Machine-learned estimates follow: all values approximate what the named method would give, and none is a calculation or measurement. Some random noise has been added.

For a layer of Cr(110) on a substrate of matlockite-type LaOBr(001) with Mg at 0.44 monolayer coverage sandwiched between them (remark: not checked against measurements), estimated r2SCAN gives the work of adhesion (energy per area to part the interface into relaxed surfaces, leaving the impurity where the energy is lower) as 0.3 J m-2.
Based on estimated r2SCAN, the relaxed work of separation for the TiN(001)-on-Fe2P-type Pd2Si(11-21) interface carrying 5.6 atoms of S per square nanometre (remark: not checked against measurements) is estimated at about 0.87 J m-2.
The work of separation after relaxation obtained with estimated r²SCAN+rVV10 for the Re(0001)/TiO2(101) (rutile type) junction incorporating 6.0 O atoms per square nanometre (remark: this method failed a lab check: a work of adhesion's change between two substrates) is 0.96 J m-2.
Next is W-terminated tungsten carbide-type WC(0001) coated with La(111), with a sheet density of 9.1e14 B atoms per cm² at the boundary (remark: not checked against measurements), where estimated r2SCAN puts the separation energy per unit area (after relaxation, impurity kept on the side that minimizes the energy) at about 3.9 J m-2.
When the Ag(111)-on-TiSi-terminated Mn5Si3-type Ti5Si3(10-11) interface carrying F impurities at 1.2e15 cm⁻² (remark: not checked against measurements) is treated with estimated r2SCAN, the relaxed adhesion energy (work per area to split the interface, minimized over which surface keeps the impurity) is 0.3 J m-2.
Note on the Ag(001)/SiO2(0001) (quartz type) boundary decorated with 9.7 atoms of Mn per square nanometre (remark: not checked against measurements): separation energy per unit area (after relaxation, impurity kept on the side that minimizes the energy) with estimated r2SCAN is 0.1 J m-2.
The relaxed separation work obtained with estimated r2SCAN for Sn(100) deposited over S at 3.0 atoms per nm² on Hf-terminated orthorhombic perovskite-type SrHfO3(101) (remark: not checked against measurements) is 0.4 J m-2.
[estimated r²SCAN+rVV10] The relaxed interfacial work of separation for Sn(100) on FeB-type TiSi(210) with H at an areal density of 12.4 nm^-2 where the two meet (remark: this method has passed no lab check, and failed one on pairs that react) is 0.7 J m-2.
With estimated r2SCAN, the relaxed interfacial work of separation for Li(110) deposited over Cl impurities at 1.1e15 cm⁻² on wurtzite-type AlN(11-20) (remark: not checked against measurements) is about 1.3 J m-2.
Here the relaxed separation work (lower of the values for leaving the impurity on the film or on the substrate) for the NiAl(110)/Hf-terminated orthorhombic perovskite-type SrHfO3(101) boundary decorated with 1.2e15 B atoms per square centimetre (remark: this method failed a lab check: a work of adhesion's change between two substrates) is given by estimated r²SCAN+rVV10 as 2.07 J m-2.
For the relaxed work of adhesion for Zn(0001) in contact with TiSi2(001) (C49 type) across an interface containing Al at a coverage of 3/4 ML (remark: not checked against measurements), the estimated r2SCAN value is 1.5 J m-2.
Here the interfacial work of separation (both surfaces relaxed, impurity retained by the one that binds it more strongly) for Mo(110) on rock salt-type KCl(001) with a sheet density of 7.7e14 B atoms per cm² trapped beneath the film (remark: this method failed a lab check: a work of adhesion's change between two substrates) is given by estimated r²SCAN+rVV10 as 0.4 J m-2.
Entry for a layer of V(110) on a substrate of rock salt-type NaF(001) with 4.8e14 atoms/cm² of Si sandwiched between them (remark: this method failed a lab check: a work of adhesion's change between two substrates): estimated r²SCAN+rVV10 impurity-modified work of separation = about 0.4 J m-2.
